Estimates, from a fitted model

Columns: ML-estimated bandgap [eV]; ML-estimated enthalpy of formation ΔH_f [eV per atom]; ML-estimated Young's modulus [GPa]; ML-estimated optical dielectric constant; ML-estimated atomic volume [Å³]
Cs2DyCu2.55Ag0.45O4: 2.48 -1.7 50 4.0 20
Sb2AuSe4Br: 1.33 -0.22 29 11 27
SrAu(BrO3)5: 2.74 -0.33 31 3.5 16.2
La0.08NiBi0.92O3: 1.18 -1.3 150 7.4 11.9
Ca0.4Sr1.6MnGe2S6O: 3.13 -1.4 54 4.6 23
Sm2Dy3Bi3O12: 2.84 -2.8 130 4.9 15.3
TiBiAsClO4: 2.55 -1.9 80 5.3 15.4
Bi3.39La0.61Ti3O12: 3.58 -2.5 140 6.2 12.9
Cs0.2Li1.8ZnP4O12: 7.38 -2.5 73 2.5 12.4
FeSbTe: 0.17 -0.17 170 24 21
TlAg2SeS6: 1.87 -0.12 29 6.9 23
PbLuO2Br: 3.48 -2.4 67 4.6 19.6
Cr2Cd3In6Ga2S18: 1.92 -0.8 61 6.1 23
KBiSO: 1.70 -1.2 48 5.7 23
BaZn2N2: 1.42 -0.46 130 7.2 15.4
NaLu0.05Yb0.95Se2: 1.90 -1.8 61 5.7 25
Cs2Ca3Se4O16: 4.85 -1.8 46 2.7 16.9
SrNi(SeO3)2: 3.75 -1.6 72 3.3 14.5
K10Zn4Ge4Se17: 2.39 -1.0 29 4.6 28
CsI2.65PbBr0.35: 1.88 -1.1 18 5.1 45
In1.9Al0.1Se3 (P61): 1.91 -0.67 38 6.6 28
La2Ga0.33V0.08Sb0.92S5: 1.64 -1.7 64 7.1 24
Y0.4Sm1.6O3: 4.99 -3.8 160 3.9 15.6
CaBeO2 (Pna21, No. 33): 7.11 -3.2 180 3.1 10.9